Surrogate-model predictions for known or invented materials (not first-principles results):

formula; symmetry; case; functional; result
intermetallic CuPt(110) slab; Pm-3m, No. 221; -; ML-r2SCAN; CO adsorption energy using the regularized-restored SCAN (r²SCAN) functional -1.94 eV
Fe5GeAl4; P4/mmm; (001) surface; ML-RPBE; RPBE-calculated adsorption energy E_ads for H₂O -0.17 eV
Al₂B₂Si(11-20) slab; P3m1, No. 156; -; an ML model of the study of adsorption in HSE06 (starting from r2SCAN's structures); adsorption energy E_ads of OH calculated with the HSE06 hybrid functional -1.65 eV
MgZn2CdGe4As8; I-4; (100) surface; an ML model of the study of adsorption in HSE06 (starting from r2SCAN's structures); adsorption energy E_ads of CO calculated with the HSE06 hybrid functional -0.37 eV